Output of a DFT surrogate for known or invented materials (not first-principles results).

an ML model of a learned potential gives amorphous (Al2O3)0.315(Ta2O5)0.223(GeO2)0.462 a specific mass of 4.53 g cm⁻³.